Predictions of a model fitted to DFT for known or invented materials (not first-principles results)

ML-r²SCAN+rVV10 predicts that Rb₂Si₆O₄Br₂·2H₂O [P2₁/c] (remark: without LO-TO splitting) has a highest Γ-point phonon frequency of 2561 1/cm. ML-r²SCAN+rVV10 gives GaAsSe₂ [Pmm2] (remark: without LO-TO splitting) a highest Γ-point phonon frequency of 267 1/cm.